{"compound": "Mo3Si on AlN(0001)", "method": "ML-r2SCAN", "specific interfacial energy [J/m^2]": 2.63}
{"compound": "ErPt2 on ZnSe(001)", "method": "ML-r2SCAN", "specific interfacial energy [J/m^2]": 0.09}
{"compound": "Si(110)–YRh5 interface, with Mg segregation", "method": "ML-r2SCAN", "specific interfacial energy [J/m^2]": -2.87}
{"compound": "AlGaN2(10-10)–Ni2Si interface", "method": "ML-r2SCAN", "specific interfacial energy [J/m^2]": 2.00}
{"compound": "ZnO(0001)–TiTe interface", "method": "ML-r2SCAN", "specific interfacial energy [J/m^2]": -3.72}
{"compound": "Ga2AsP(001)–Zr2Si interface", "method": "ML-r2SCAN", "specific interfacial energy [J/m^2]": 0.09}
{"compound": "AlGaN2(10-10)–Ru2B3 interface", "method": "ML-r2SCAN", "specific interfacial energy [J/m^2]": 1.82}
{"compound": "Ta on InAlAs2(001)", "method": "ML-r2SCAN", "specific interfacial energy [J/m^2]": 0.35}
{"compound": "ZnSe(110)–Pd2Ge interface", "method": "ML-r2SCAN", "specific interfacial energy [J/m^2]": 1.22}
{"compound": "BAs(001)–V2B3 interface", "method": "ML-r2SCAN", "specific interfacial energy [J/m^2]": 2.17}
{"compound": "diamond(111)–ZrGe2 interface", "method": "ML-r2SCAN", "specific interfacial energy [J/m^2]": 2.72}
{"compound": "CdSe(0001)–Ta3Sn interface", "method": "ML-r2SCAN", "specific interfacial energy [J/m^2]": 0.51}
{"compound": "Ge(001)–Mo3S4 interface", "method": "ML-r2SCAN", "specific interfacial energy [J/m^2]": 0.73}
{"compound": "Si(001)–ZrZn2 interface, with S segregation", "method": "ML-r2SCAN", "specific interfacial energy [J/m^2]": 0.13}
{"compound": "TaMoN on AlN(0001)", "method": "ML-r2SCAN", "specific interfacial energy [J/m^2]": 0.63}
{"compound": "ZnO(10-10)–NiSb interface", "method": "ML-r2SCAN", "specific interfacial energy [J/m^2]": 1.22}